Estimated by a model fitted to DFT

With ML-DFT-r2SCAN, we obtain for vacancy-assisted diffusion of substitutional rhenium on hafnium sites in polar orthorhombic hafnium oxide (singly negative) a migration barrier of 3.03 eV.
With ML-DFT-HSE06, we obtain for Ca on In's site next to a vacancy of O in bixbyite In2O3 (Ia-3) (remark: shallow levels aren't counted) a (2+/+) defect level below the bottom of the conduction band of 2.53 eV.
With surrogate DFT-HSE06, we obtain for the germanium-hafnium pair (Ge_{Al}–Hf_{Al}) in theta-alumina (remark: shallow levels aren't counted) a (−/2−) defect level above the top of the valence band of 6.1 eV.
Calculations on Ru_{i} migration in orthorhombic disilicon dinitride oxide (singly positive) with ML-DFT-HSE06 yield a migration barrier of 0.69 eV.
With ML-DFT-HSE06, we obtain for the copper-fluorine pair (Cu_{Zr}–F_{i}) in baddeleyite (zirconia) a complex binding energy (energy released on pairing) for neutral pair from neutral constituents of 1.37 eV.
With ML-predicted DFT-HSE06, we obtain for the magnesium-nickel pair (Mg_{Sn}–Ni_{Sn}) in tetragonal rutile tin dioxide (remark: shallow levels aren't counted) a (0/−) defect level above the top of the valence band of 1.12 eV.
With estimated DFT-HSE06, we obtain for the lanthanum-magnesium pair (La_{B}–Mg_{B}) in c-boron nitride a complex binding energy (energy released on pairing) for La_{B} (q = +1) + Mg_{B} (q = -1) ⇌ (La_{B}-Mg_{B}) (q = 0) of 1.34 eV.
With ML-predicted DFT-HSE06, we obtain for the silicon-carbon pair (Si_{C}–C_{i}) in cubic diamond (carbon) a complex binding energy (energy released on pairing) for Fermi level at the valence band maximum of 1.29 eV.